Neural-network predictions for real and hypothetical materials (not simulated directly)

## orthorhombic H<sub>7</sub>Mg<sub>2</sub>Ni<sub>10</sub>Ti<sub>2</sub> (space group Cmm2)
ML-GGA-PBEsol results
intrinsic resistivity at 300 K: 25.6 micro-ohm cm

## monoclinic C<sub>4</sub>H<sub>6</sub>O<sub>6</sub>Co (space group P2<sub>1</sub>/c)
ML-r²SCAN+rVV10 results
modulus of elasticity in shear: 15.7 GPa

## R-3c Ga2O3(0001) on C2/c SrSiO3(11-1)
ML-r²SCAN+rVV10 with HSE06 band edges results
valence band offset (Ga<sub>2</sub>O<sub>3</sub> relative to SrSiO<sub>3</sub>): 0.52 eV

## Nb<sub>3</sub>Pt on an AlN (000-1) substrate
ML-r²SCAN with HSE06 band edges results
remark: this method failed a lab check
n-SBH: 2.05 eV

## orthorhombic AuKTe (space group Pmma)
ML-r²SCAN+rVV10 results
enthalpy of formation: -0.72 eV per atom

## trigonal Co<sub>2</sub>NbRh<sub>3</sub> (space group P-3m1)
ML-r²SCAN results
bulk elastic modulus: 229 GPa

## orthorhombic Ga<sub>2</sub>Te<sub>5</sub> (space group Cmc2<sub>1</sub>), bromine replacing tellurium, at the defect's most favorable μ limit
ML-r²SCAN+rVV10 with HSE06 band edges results
remark: further charges may be stable
formation energy with the Fermi level at midgap: 0.73 eV

## monoclinic Ac<sub>2</sub>O<sub>5</sub>Ti (space group P2<sub>1</sub>/c)
ML-r²SCAN results
enthalpy of formation: -3.63 eV per atom

## K (110)/YF<sub>3</sub> (010) (β-YF3 type)
ML-r²SCAN+rVV10 with HSE06 band edges results
n-SBH: 1.89 eV

## (120)-oriented monoclinic Pr<sub>2</sub>S<sub>7</sub>Si<sub>2</sub> surface (space group P2<sub>1</sub>/c)
ML-r²SCAN results
remark: 4f levels left out
VBM depth below vacuum: 5.98 eV

## triclinic In<sub>6</sub>S<sub>19</sub>Sn<sub>8</sub> (space group P1), indium hopping between interstitial positions, ion charge: 1, path: the easiest
ML-r²SCAN on a learned potential's paths results
activation energy for migration: 0.83 eV

## tetragonal Ba<sub>2</sub>Ge<sub>2</sub>MgO<sub>7</sub> (space group P-42<sub>1</sub>m), nickel replacing magnesium
ML-HSE results
remark: further charges may be stable
ε(+/0) − E<sub>v</sub>: 2.00 eV

## tetragonal SrMoO<sub>4</sub> (101) on top of tetragonal Bi<sub>2</sub>O<sub>2</sub>Se (112)
ML-r²SCAN+rVV10 results
remark: this method failed a lab check
work per unit area to separate the interface into two free surfaces: 0.70 J/m^2

## (113)-oriented tetragonal NiRu<sub>4</sub>SnTa<sub>2</sub> surface (space group P4/mmm)
ML-r²SCAN results
surface energy γ: 2.56 J/m^2

## Be27TeS26 (space group F-43m)
ML-r²SCAN results
modulus of elasticity in shear: 68 GPa

## cubic YP (100) on top of rhombohedral BiI<sub>3</sub> (01-12)
ML-r²SCAN+rVV10 results
remark: this method failed a lab check
work per unit area to separate the interface into two free surfaces: 0.50 J/m^2